formula; symmetry; theory; resistivity at 300 K [μΩ cm]
Hf5TiB2Ru6; Ibam, No. 72; ML-r2SCAN; 27
PrZr3Ga8Pd28; Pmn21, No. 31; ML-r2SCAN; 37